Estimates from a network trained on simulations for materials that may not exist (not simulated directly):

* rhombohedral Sr7Zr(AlO3)6 [R-3, rhombohedral], iron replacing zirconium: ML-r2SCAN with HSE06 band edges (remark: further charges may be stable) (+/0) donor level above the valence band 1.06 eV
* monoclinic ScVO2(SeO3)2 [P2_1/c, monoclinic], bromine replacing oxygen: ML-r2SCAN with HSE06 band edges (remark: further charges may be stable) (+/0) donor level above the valence band 2.11 eV
* CdP2 [P43212], Cd vacancy: ML-r2SCAN with HSE06 band edges (remark: further charges may be stable) (+/0) donor level above the valence band 0.26 eV
* Be4Se3S [R3m], interstitial Se: ML-HSE (remark: further charges may be stable) (+/0) donor level above the valence band 0.40 eV